Machine-learning estimates for real and hypothetical materials

Ca$_4$ZnCoTi$_4$O$_{14}$ [P$\bar{4}$, #81] | ML-r2SCAN+U (remark: without LO-TO splitting) | maximum zone-center phonon frequency (no LO-TO splitting): 782 cm⁻¹
ScSbO$_4$ [P2$_1$/c, #14] | ML-r²SCAN (remark: without LO-TO splitting) | maximum zone-center phonon frequency (no LO-TO splitting): 781 cm⁻¹